Machine-learning estimates for known or invented materials (not simulated directly).

## gallium sesquioxide (Ga2O3) (#167), O vacancy
ML-DD-RSH-CAM results
remark: further charges may be stable
(0/+) defect level above the top of the valence band: 4.33 eV